These notes report only estimates from a machine-learned model of what the named methods would give, not calculations or measurements. Some random noise has been added.

Applied to the Al3Sc(111)/Zr-ended ZrB2(0001) (aluminium diboride structure) interface with Cl at a dose of 8.9e14 cm^-2 (remark: not checked against measurements), surrogate r2SCAN gives the relaxed separation energy per unit area as 0.1 J/m2.
The pairwise binding energy that surrogate HSE06 assigns to the nearest-neighbour pair of Be substituting for Si and the La_Ge substitutional defect in SiGe (F-43m) (remark: all defects neutral) is 1.50 eV.
For an extra Zn atom between lattice sites in the interfacial region of LaNi3/Si(111) (remark: an idealized interface), surrogate r2SCAN gives the best-site segregation energy (interface minus semiconductor interior) as -2.5 eV.
Turning to As substituting for Si at the buried interface of PtSi-covered SiGe(110) (remark: an idealized interface), the surrogate r2SCAN interface segregation energy (referenced to the dopant inside the semiconductor, negative if the best interface site attracts it) amounts to -0.9 eV.
Next is a layer of NiAl(110) on a substrate of K-ended cubic perovskite-type KMgF3(001) with 1.3e15 atoms/cm² of Ti sandwiched between them (remark: not checked against measurements), where surrogate r2SCAN puts the relaxed work of separation (cost per unit area of detaching the film, with the impurity on the more favourable face) at 0.37 J/m2.
In surrogate HSE06, the neutral-state binding energy associated with the 1NN complex of Zn at an interstitial site with one C atom in place of a host O atom in bixbyite Sc2O3 is 4.5 eV.
Surrogate r2SCAN minimum segregation energy (interface minus semiconductor interior, at the most favourable site) for a single Li interstitial at the junction of LaSi2 and Ge(001) (remark: an idealized interface): -0.66 eV.
With surrogate HSE06, the binding energy (energy released when two neutral defects form a neutral pair) for Si (Fd-3m) containing the In-on-Si substitution and one Cd atom in place of a host Si atom as nearest neighbours is about 0.4 eV.
Surrogate HSE06 predicts the neutral-state binding energy for one C atom in an interstitial position and one Zr atom in place of a host Si atom side by side in SiGe, ordered as zinc blende (the real alloy is random) to be 1.71 eV.
We report the surrogate r2SCAN solute segregation energy (energy with the dopant at its preferred interface site less that with it in the semiconductor) for a substitutional As atom where W meets Ge(001) (remark: an idealized interface) as -1.3 eV.
The table lists the surrogate HSE06 neutral binding energy (referenced to the two isolated neutral defects, positive if pairing is favoured) for interstitial Ru with interstitial Hf as its nearest neighbour in SiGe (F-43m) as 1.1 eV.
